Within ML-r2SCAN, KHgPO4 (space group Cmcm, No. 63) is found to have an effective hole mass of 1.9 mₑ.
Within ML-r2SCAN, LiSr4Mg7ON7 (space group P3m1, No. 156) is found to have an effective hole mass of 1.9 mₑ.
Within ML-r2SCAN, Rb2ZrTe3Se12 (space group Cmmm, No. 65) is found to have an effective hole mass of 0.6 mₑ.
Within ML-r²SCAN+rVV10, Li2SnI4 (space group Cm, No. 8) is found to have an effective hole mass of 0.6 mₑ.